Estimates, from a fitted model

# ML-estimated fundamental band gap [eV]; ML-estimated Debye temperature [K]; ML-estimated thermal conductivity [W/(m K)]
Gd3MoS7, 1.51 290 1.22
MnAu3O6, 1.31 290 6.8
Ag8GeO6 (Pna21), 1.37 190 0.83
CdSiSb2, 0.99 220 4.68
Ba3Na2Sn3S10, 2.67 210 0.91
BiKOSe, 1.30 190 0.89
InAg0.4Na0.6W2O8 (P2/c), 3.30 320 1.88
BaIn2Si4S6, 2.39 250 1.15
K0.0354Cu0.5546Ga0.575Ge0.42S2, 2.52 310 1.88
Mn2WSn2O9, 2.55 420 2.82
Zn3SbN, 0.54 270 3.28
Rb0.94Cs0.06MgAs (P4/nmm), 1.27 250 2.49
Zn3S3Br10, 3.32 140 0.97
Sb2Te2.65S0.35 (R-3m), 0.35 170 1.01
Mg3Sb1.83Bi0.17, 0.60 220 1.39
Sn0.35Te0.2Pb0.65Se0.8, 0.12 190 0.97
RbCrC4O4 (C2/c), 2.41 310 2.78
La4Ge3Se6O6, 2.46 260 1.53
CsRbBi8Se13, 0.52 150 0.50
Y2.4Gd0.6Si5N9O, 4.12 640 5.6
La2P4SeS (Amm2), 0.96 310 2.32
In0.53Ga0.37Al0.1As0.94P0.06 (F-43m), 1.01 280 4.51
CoI0.06Cl1.94, 3.87 210 2.52
GaP0.75Sb0.25, 1.76 380 15.0